Approximate values: calculated results with some random noise added.

Within the approximate DFT-r2SCAN approximation, the grain boundary segregation free energy for the Pd(Os) alloy at 500 K takes the value -0.1 eV.
Modelling In2Se3-tet on Mo0.25W0.75Te2 with approximate r2SCAN+rVV10 with HSE06 band edges, one finds that the conduction band lineup (top layer measured from the bottom layer) is -0.7 eV.
For the Mg(0001)/B6O(0001) interface (remark: this method failed a lab check: work of separation), approximate r2SCAN+rVV10 gives the separation work as 2.63 J/m^2.
For reference, the approximate DFT-HSE06 valence band lineup (InAs measured from GaSb) for the junction between the InAs layer and the underlying (001)-oriented GaSb is about -0.52 eV.
Within approximate PBE0, the (1-/1+) CTL above the VBM for the Ge–H complex (Ge_Si–H_i) in β-trisilicon tetranitride comes to about 3.2 eV.
Turning to P on Si's site next to a vacancy of Si in β-Si3N4 (P63/m) (remark: the host may rearrange around P_Si–v_Si(0); P_Si–v_Si can rearrange into a lower defect; v_Si can rearrange into a lower defect), the approximate DFT-HSE06 binding energy of the complex for neutral pair from neutral constituents (energy released on pairing) amounts to about 5.2 eV.
Within approximate HSE06 + SOC, the valence band lineup (first layer measured from the second layer) for the In0.3125Ga0.6875As0.3125Sb0.6875/InAs1−xSbx (x = 0.0625) heterojunction, pseudomorphic on GaSb(001) comes to 0.40 eV.
This section concerns the WTeS/MgPSe3 vdW heterojunction (remark: this method failed a lab check: barrier for holes), whose valence band lineup (bottom layer measured from the top layer) in approximate r2SCAN+rVV10 with HSE06 band edges is 0.10 eV.
The approximate DFT-HSE06 value of the highest saddle-point energy for solute jumps for Bi migration by the vacancy mechanism in SiC (F-43m, 3C, on Si's site, paired with a vacancy of Si, charge 0, unpaired electrons: 1) (remark: The lowest form's or the saddle's largest moves, in the smaller cell and then in HSE06, add up to over 0.8 Å, so HSE06's value is less sure) is 4.30 eV.
Checked the approximate DFT-r2SCAN partition energy ΔE (in Si − in Si0.75Ge0.25) for interstitial hydrogen at the interface of silicon grown on (001)-oriented Si0.75Ge0.25 (at a coverage of 1.66 × 10¹⁴ atoms cm⁻²) (remark: the alloy is an ordered stand-in) and got -0.13 eV.
Our approximate DFT-HSE06 estimate of the binding energy of the complex for neutral pair from neutral constituents (energy released on pairing) for the La–N complex (La_Zr–N_O) in ordered Hf0.5Zr0.5O2 (Pc, ordered alloy structure) is about 1.94 eV.
Modelling R3m Sb2TeSe2(0001) on P-3m1 Mg3Sb2(10-11) with approximate r2SCAN+rVV10 with HSE06 band edges, one finds that the conduction band lineup (film measured from the substrate) is about -1.13 eV.
